# Predictions of a model fitted to DFT

Crystal & Functional & Remark & eWF [eV] \\
\hline
OsRh/a-ZrO$_{2}$ & ML-r2SCAN meta-GGA & a learned potential made the glass; this method failed a lab check & 4.6 \\
Ga$_{3}$Ir/a-Al$_{2}$O$_{3}$ & ML-r2SCAN meta-GGA & a learned potential made the glass; this method failed a lab check & 3.8 \\
CuAl/a-ZrO$_{2}$ & ML-r2SCAN meta-GGA & a learned potential made the glass; this method failed a lab check & 3.7 \\
MnRu on amorphous HfO2 & ML-r2SCAN meta-GGA & a learned potential made the glass; this method failed a lab check & 4.3 \\